Ca6Fe2Re2Ni6Sn (Amm2)
functional: ML-r2SCAN
ΔE_f: -0.10 eV/atom

Ge0.6875Si0.3125/Ge0.15625Si0.84375 interface, pseudomorphic on Si0.15625Ge0.84375(001)
functional: ML-HSE06 + SOC
remark: this method failed a lab check
valence band discontinuity ΔE_v (positive if higher in the first layer): 0.26 eV